According to ML-r2SCAN+rVV10, Pnma Ca2SiO4(010) on F-43m SiC(100), fit 4 has a shortest film–substrate distance of 1.63 Å.

At the ML-r2SCAN+rVV10 level, Cmc21 Si2N2O(110) on P-3m1 BaMg2P2(0001) shows a shortest film–substrate distance of 2.00 Å.

At the ML-r2SCAN+rVV10 level, hexagonal SrP(10-10) grown on trigonal HfS2(0001) shows a shortest film–substrate distance of 2.85 Å.

According to ML-r2SCAN+rVV10, L-Mg2NF(101) grown on tetragonal BaSe3(100) has a shortest film–substrate distance of 2.38 Å.

According to ML-r2SCAN+rVV10, hexagonal BaAgSb(10-12) grown on hexagonal GaN(10-10) has a shortest film–substrate distance of 2.33 Å.

At the ML-r2SCAN+rVV10 level, body-centered tetragonal In(101) grown on monoclinic AlGa3N4(010) [wurtzite (11-20)] shows a shortest film–substrate distance of 2.23 Å.

At the ML-r2SCAN+rVV10 level, trigonal ZrSe2(0001) grown on cubic InAs(110) shows a shortest film–substrate distance of 3.30 Å.

At the ML-r2SCAN+rVV10 level, eulytite-type Bi4Ge3O12(110) grown on cubic InP(100) shows a shortest film–substrate distance of 2.00 Å.

At the ML-r2SCAN+rVV10 level, MAX-phase V2GaC(0001) grown on hexagonal Sc2O2S(0001) shows a shortest film–substrate distance of 2.01 Å.

At the ML-r2SCAN+rVV10 level, cubic K2SiF6(110) grown on hexagonal InGaO3(10-12) shows a shortest film–substrate distance of 2.16 Å.

According to ML-r2SCAN+rVV10, tetragonal ZnGa2Te4(100) grown on cubic ZrO2(111) has a shortest film–substrate distance of 2.76 Å.

According to ML-r2SCAN+rVV10, fcc Ag(110) grown on L21 Co2FeAl(110) has a shortest film–substrate distance of 2.58 Å.

According to ML-r2SCAN+rVV10, marcasite-type CuSe2(010) grown on cubic InP(100) has a shortest film–substrate distance of 2.23 Å.

At the ML-r2SCAN+rVV10 level, fcc Pt(110) grown on zinc-blende AlSb(110) shows a shortest film–substrate distance of 2.39 Å.

According to ML-r2SCAN+rVV10, fcc Al(100) grown on Ba2AsCl(10-14) (R-3m), lattice match 3 has a shortest film–substrate distance of 2.51 Å.

At the ML-r2SCAN+rVV10 level, cubic BaF2(110) grown on rhombohedral Bi2Se3(0001) shows a shortest film–substrate distance of 3.30 Å.

According to ML-r2SCAN+rVV10, monoclinic Ni3Sn4(001) grown on tetragonal ZnP2(001), lattice match 2 has a shortest film–substrate distance of 2.24 Å.

According to ML-r2SCAN+rVV10, Fm-3m ScSe(100) on Fm-3m BaF2(110) has a shortest film–substrate distance of 2.05 Å.

At the ML-r2SCAN+rVV10 level, orthorhombic Ba2ZnSb2(010) grown on cubic InSb(110) shows a shortest film–substrate distance of 3.03 Å.

According to ML-r2SCAN+rVV10, Fm-3m PrH2(111) on Fm-3m Al(100) has a shortest film–substrate distance of 1.95 Å.

At the ML-r2SCAN+rVV10 level, hexagonal Ti5Si3(10-10) grown on orthorhombic CsO(010) shows a shortest film–substrate distance of 1.81 Å.

According to ML-r2SCAN+rVV10, A15 Nb3Au(111) grown on hexagonal Mo2GaC(0001) has a shortest film–substrate distance of 2.62 Å.

According to ML-r2SCAN+rVV10, cubic RhSi(110) grown on monoclinic ZnWO4(111) has a shortest film–substrate distance of 1.64 Å.

At the ML-r2SCAN+rVV10 level, trigonal Co2AlSi2(11-20) grown on TiSi2(001) (Fddd), lattice match 4 shows a shortest film–substrate distance of 2.29 Å.